We used a machine-learned model to estimate what the named method would give for every value below; these are not calculations or measurements. Some random noise has been added.

Note on N on Si's site next to interstitial Cr in diamond cubic Si (Fd-3m): E_bind (> 0 is attractive) for neutral defects with estimated HSE06 is 2.2 eV.
The estimated r2SCAN number for the film-substrate work of separation (including relaxation, with the impurity remaining on the surface where it is more stable) of the CoAl(110)/V-terminated VB₂(0001) boundary decorated with 1/4 ML of H (remark: not checked against measurements) is 3.70 J/m².
For the GeNV cluster in diamond cubic elemental silicon, the estimated HSE06 total complex binding energy (summed formation energies of the neutral constituents minus that of the neutral cluster) is about 3.0 eV.
Note that the estimated r2SCAN work of separation (relaxed separated slabs minus the joined interface, per unit area, with the impurity on its preferred side) for the Ti(0001)/ZnF₂(100) boundary decorated with Mg at a dose of 1.1e15 cm^-2 (remark: not checked against measurements) is 1.60 J/m².
In this work, the relaxed film-substrate work of separation for the Zn(0001)/MoSi₂(110) interface with 4.2e14 atoms/cm² of B (remark: not checked against measurements) at the estimated r2SCAN level is about 1.9 J/m².
According to estimated r2SCAN, the relaxed separation energy per unit area for the K(110)/TiSi(001) stack with Cl at an areal density of 7.1 nm^-2 between the layers (remark: not checked against measurements) equals 0.62 J/m².
Estimated HSE06 | the complex formed by a vacancy on the O sublattice and substitutional W on the Hf site (V_O–W_Hf) in o-hafnium oxide (No. 29) | binding energy for neutral defects (positive = bound) | 2.12 eV
The predicted binding energy E$_b$ (energy released on pairing) for neutral defects for Pd on Zr's site next to Se on O's site in ZrSiO4 (I41/amd), using estimated HSE06, is 2.19 eV.
With the estimated r2SCAN functional, the solute segregation energy (energy with the dopant at its preferred interface site less that with it in the semiconductor) for one Zn atom in place of a host Si atom at the junction of La and SiGe(110) (remark: an idealized interface) works out to -0.8 eV.
Within estimated HSE06, the binding energy E_b for neutral pair from neutral constituents (> 0 is attractive) for a missing In atom next to a Ni interstitial in zinc blende indium phosphide comes to 3.32 eV.
For the Co_i–Nb_i center in zinc-blende SiGe (ordered alloy phase), the estimated HSE06 binding energy (positive if they attract) (between neutral defects) is 1.3 eV.
In the case of Ca on Si's site next to Cr on Si's site in zinc-blende SiGe (F-43m, an ordered alloy), the pairing energy for neutral defects (positive means attraction) from estimated HSE06 is 0.9 eV.
Density functional theory with estimated r2SCAN+rVV10 puts the work of separation (relaxed separated slabs minus the joined interface, per unit area, with the impurity on its preferred side) for Ce(111) deposited over 0.75 ML of B on ZrC(001) (remark: this method has passed no lab check, and failed one on pairs that react) at 2.6 J/m².
If you need the binding energy (positive if they attract) (between neutral defects) for an As–Br defect pair (As$_{Si}$–Br$_{N}$) in β-trisilicon tetranitride, estimated HSE06 gives about 2.85 eV.
